AlGaAs₂(100) [zincblende (110)] on Bi₂TeO₆(110) | ML-r²SCAN+rVV10 | shortest distance across the interface 1.7 angstrom